crystal	functional	remark	interfacial work of separation [J m-2]
Cu3Au (111) on a carbon (001) (diamond structure) substrate	ML-r2SCAN+rVV10	this method failed a lab check	2.71
strontium (111) on an yttrium tantalate (010) (M′-fergusonite type) substrate	ML-r2SCAN+rVV10	this method failed a lab check	0.82
iridium (111) on a ZrO2-terminated barium zirconate (001) (cubic perovskite type) substrate	ML-r2SCAN+rVV10	this method failed a lab check	1.38
AgMg(110) on BaO-ended BaSnO3(001) (cubic perovskite structure)	ML-r2SCAN+rVV10	this method failed a lab check	0.71
Sr(111) on LiYF4(112) (scheelite structure)	ML-r2SCAN+rVV10	this method failed a lab check	0.52
gold (111) on a calcium fluoride (110) (fluorite type) substrate	ML-r2SCAN+rVV10	this method failed a lab check	0.47
ruthenium (0001) on a niobium disilicide (11−21) (C40 type) substrate	ML-r2SCAN+rVV10	this method failed a lab check	4.78
CuAu(101) on MgF2(110) (rutile structure)	ML-r2SCAN+rVV10	this method failed a lab check	0.53
rhodium (111) on a molybdenum monocarbide (10−10) (tungsten carbide type) substrate	ML-r2SCAN+rVV10	this method failed a lab check	5.22
rhodium (001) on a cobalt monosilicide (110) (FeSi type) substrate	ML-r2SCAN+rVV10	this method failed a lab check	4.61
AgMg(110) on TaSi2(11−21) (C40 structure)	ML-r2SCAN+rVV10	this method failed a lab check	2.18
tin (100) on a dinickel silicide (100) (Co2Si type) substrate	ML-r2SCAN+rVV10	this method failed a lab check	2.13
niobium (110) on a lanthanum oxychloride (001) (matlockite type) substrate	ML-r2SCAN+rVV10	this method failed a lab check	0.70
ruthenium aluminide (110) on a titanium monosilicide (210) (FeB type) substrate	ML-r2SCAN+rVV10	this method failed a lab check	3.83
scandium trialuminide (111) on a lanthanum indate (100) (orthorhombic perovskite type) substrate	ML-r2SCAN+rVV10	this method failed a lab check	2.01
osmium (0001) on a Ta-terminated tantalum nitride (0001) (tungsten carbide structure) substrate	ML-r2SCAN+rVV10	this method failed a lab check	6.56
cadmium (0001) on an yttrium phosphate (100) (zircon type) substrate	ML-r2SCAN+rVV10	this method failed a lab check	0.49
lead (111) on a sodium chloride (110) (rock salt type) substrate	ML-r2SCAN+rVV10	this method failed a lab check	0.28
iridium (111) on a MoN-terminated molybdenum mononitride (11−20) (δ-MoN type) substrate	ML-r2SCAN+rVV10	this method failed a lab check	4.17
osmium (0001) on an yttrium orthovanadate (100) (zircon type) substrate	ML-r2SCAN+rVV10	this method failed a lab check	1.01
Al(111) on MgF2(100) (rutile structure)	ML-r2SCAN+rVV10	this method failed a lab check	0.20
lead (001) on a ditantalum boride (101) (CuAl2 type) substrate	ML-r2SCAN+rVV10	this method failed a lab check	2.34
CuPd (110) on a potassium bromide (110) (rock salt type) substrate	ML-r2SCAN+rVV10	this method failed a lab check	0.61
AgMg (110) on a Hf-terminated strontium hafnate (010) (orthorhombic perovskite type) substrate	ML-r2SCAN+rVV10	this method failed a lab check	1.13
ruthenium (0001) on a zinc oxide (10−10) (wurtzite type) substrate	ML-r2SCAN+rVV10	this method failed a lab check	1.94
titanium (0001) on a strontium oxide (001) (rock salt type) substrate	ML-r2SCAN+rVV10	this method failed a lab check	1.41
cadmium (0001) on a PdCoO2 (01−12) (delafossite type) substrate	ML-r2SCAN+rVV10	this method failed a lab check	1.38
nickel (111) on a palladium silicide (0001) (Fe2P type) substrate	ML-r2SCAN+rVV10	this method failed a lab check	3.36
sodium (110) on a Si-terminated lanthanum oxyorthosilicate (010) (X1 oxyorthosilicate type) substrate	ML-r2SCAN+rVV10	this method failed a lab check	0.55
CuAu (101) on a N-terminated tantalum nitride (11−21) (ε-TaN structure) substrate	ML-r2SCAN+rVV10	this method failed a lab check	2.16
AgMg (110) on a dinickel boride (101) (CuAl2 type) substrate	ML-r2SCAN+rVV10	this method failed a lab check	2.97
titanium (0001) on a silicon nitride (10−10) (β-silicon nitride structure) substrate	ML-r2SCAN+rVV10	this method failed a lab check	4.33